Estimates, from a fitted model

ML-estimated highest phonon frequency [cm⁻¹]
In0.29Ga0.71As is 261
Rb3Pd2I9 is 197
Sr2NaIrO6 is 740
Ge3MnTe13Sb6Se3 is 195
SrZr(GeO3)3 is 911
CsSeSN is 1171
CaMg2WO6 is 830
Mg2SnSe4 is 301
Al0.87Ge0.13 is 313
cubic GaAs0.92P0.08 (space group F-43m) is 335
Eu2C2 is 719
Fe2NiS4 is 378
GdCCl is 1192
Sr2CaSO6 is 1011
hexagonal Ti3SnRu2 (space group P63/mmc) is 302
Nb2In3N6 is 766